Rough figures, taken from calculations and perturbed at random

Calculations on a defect pair of the O self-interstitial and a W dopant on an In site in InGaZnO4 (IGZO) (space group P2/m) (an ordered alloy) with approximate HSE06 yield a transition level above valence band (+3/+1) of 1.44 eV.
With approximate HSE06, we obtain for a defect pair of a La dopant on an Al site and a Ca dopant on an Al site in α-alumina (remark: the host may rearrange around Ca_Al–La_Al(+1)) a transition level above valence band (+1/0) of 0.96 eV.
Calculations on a F dopant on an O site in HfZrO4 (HZO) (space group Pc) (an ordered alloy) with approximate HSE06 yield a transition level above valence band (0/-1) of 5.64 eV.
With approximate HSE06, we obtain for a defect pair of a Ti dopant on a Si site and a Si-on-C antisite defect in 4H-silicon carbide a transition level above valence band (0/-1) of 2.71 eV.